Machine-learning estimates, not calculations

| Compound | Theory | Ideal work of separation [J/m²] |
|---|---|---|
| rhombohedral Y₂C (101̄4) on a hexagonal VP (101̄0) substrate | ML-r2SCAN+rVV10 | 2.1 |